Estimates, from a fitted model

Columns: ML-estimated incompressibility [GPa]; ML-estimated formation enthalpy [eV/atom]; ML-estimated thermal conductivity [W/(m K)]; ML-estimated mean atomic volume [Å³]
Fe15Ge26 (I-42d): 134, -0.08, 3.8, 14.1
Tb2CrClO7: 81, -2.67, 2.5, 15.1
Ca10V5.7P0.3O25: 76, -3.07, 3.1, 13.8
Ir0.42Os0.58: 377, -0.03, 73, 14.0
CeSmI: 35.4, -1.00, 2.9, 34
CdZnGe2As4: 69, -0.17, 4.7, 24
O13N2: 9.7, 0.05, 2.2, 14.2
MnIr2O4: 203, -1.19, 10, 11.7
Na0.3Ag0.7Br: 26.5, -0.88, 0.37, 26
MnC6: 152, 0.19, 43, 9.1
MnGd2O4 (P42/mbc): 137, -3.30, 2.9, 14.1
cerium monocarbide (CeC) (Cmcm): 88, -0.46, 11, 18.8
Mn7BiO10.8N1.2: 110, -1.63, 2.0, 12.2
Ca1.01Ti1.01Fe0.01Ge0.98O5: 117, -2.89, 3.2, 12.1
Mn5P0.99Si0.01B2: 178, -0.47, 13, 10.0
H2Ge3Ir3O13: 116, -1.32, 4.4, 10.8
Mg3V2Pd18 (Fd-3m): 168, -0.32, 23, 14.7
Ta0.84W0.16 (Im-3m): 209, -0.04, 50, 17.7
SrAu2C4N4: 21.6, 0.06, 1.9, 18.8
Nb3.98Ge0.02 (Pm-3n): 177, -0.03, 36, 18.2
EuO0.9Se0.1: 99, -3.10, 2.2, 18.4
HoFePt: 137, -0.74, 6.1, 17.8
Pr6Ir6Mo2Se2S23: 75, -1.22, 1.7, 21
TlCr3C: 167, 0.05, 6.7, 12.7